Properties predicted by machine learning for possibly hypothetical materials

## Li5VP2S8F2 (space group P2_1/c)
ML-r2SCAN+U results
net magnetization: 0.029 μ_B/atom

## BaEuCs2Sb2 (space group P-4m2)
ML-r2SCAN+rVV10 results
net magnetization: 0.921 μ_B/atom